A fitted model's guesses.

We ran ML-r²SCAN+rVV10 on the Ir(111)/Sn-terminated 211 MAX-type Ti2SnC(0001) interface (remark: this method failed a lab check) and found that its W_sep is 3.39 J/m². When La(111) on Ta2Si(112) (CuAl2 structure) is calculated with ML-r²SCAN+rVV10 (remark: this method failed a lab check), the W_sep is 2.92 J/m². We ran ML-r²SCAN+rVV10 on the Ca(001)/tugarinovite-type MoO2(010) interface (remark: this method failed a lab check) and found that its W_sep is 2.57 J/m². We ran ML-r²SCAN+rVV10 on the CoAl(110)/SrO-terminated cubic perovskite-type SrTiO3(001) interface (remark: this method failed a lab check) and found that its W_sep is 0.87 J/m².